Surrogate-model predictions

## theta-alumina, C–vacancy complex (C_Al–V_O)
ML-HSE06 results
remark: shallow levels aren't counted
transition level ε(4-/3-) measured from the VBM: 6.49 eV

## wurtzite GaN [P63mc], C on N's site next to interstitial C
ML-estimated HSE06 results
binding energy Eb (energy released on pairing) for neutral defects: 2.76 eV

## bcc molybdenum, Mo-vacancy-assisted migration of Mo-site Cl
estimated r2SCAN results
migration barrier: 1.44 eV

## α-quartz silica, As–P complex (As_O–P_Si)
surrogate HSE06 results
remark: shallow levels aren't counted
transition level ε(2-/0) measured down from the CBM: 0.97 eV

## monoclinic hafnium oxide [#14], Ag–Ta complex (Ag_Hf–Ta_Hf)
ML-estimated HSE06 results
remark: shallow levels aren't counted
transition level ε(2-/-) measured down from the CBM: 3.9 eV

## zinc-blende ZnTe, interstitial F (F_i) diffusion, 1+ charge state
ML-estimated r2SCAN results
migration barrier: 0.81 eV

## germanium-I, B–Ni complex (B_Ge–Ni_i)
ML-estimated HSE06 results
binding energy Eb (energy released on pairing) for (B_Ge–Ni_i)^{×} formed from B_Ge′ + Ni_i^{×} + h⁺: 0.3 eV

## 4H-silicon carbide, Pd–Re complex (Pd_C–Re_Si)
ML-predicted HSE06 results
remark: shallow levels aren't counted
transition level ε(0/+) measured from the VBM: 1.55 eV

## zinc-blende gallium arsenide, interstitial C (C_i) diffusion, 2- charge state
estimated r2SCAN results
migration barrier: 1.02 eV

## wurtzite AlN [P63mc], Y on Al's site next to interstitial O
ML-estimated HSE06 results
remark: shallow levels aren't counted
transition level ε(0/+) measured from the VBM: 0.47 eV

## IGZO [#10], Sb–Ta complex (Sb_Zn–Ta_In), chemically ordered alloy
estimated HSE06 results
binding energy Eb (energy released on pairing) for (Sb_Zn–Ta_In)^{•} formed from Sb_Zn^{•} + Ta_In^{••} + 2 e⁻: -0.33 eV

## diamond cubic Si [Fd-3m], Pd on Si's site next to Sb on Si's site
ML-HSE06 results
remark: shallow levels aren't counted
transition level ε(0/+) measured from the VBM: 0.52 eV